MnAlPd [I4/mmm, No. 139] was studied in ML-r²SCAN, where its wavelength of the dip in R(λ) equals 447 nm. Within ML-r²SCAN, Sc8Te4Se3S [R-3m, No. 166] is found to have a wavelength of the dip in R(λ) of 436 nm. Within ML-r²SCAN, AuSnAs [P213] is found to have a wavelength of the dip in R(λ) of 517 nm. UPt2Ga6 [P4/mmm, No. 123] was studied in ML-r²SCAN, where its wavelength of the dip in R(λ) equals 505 nm.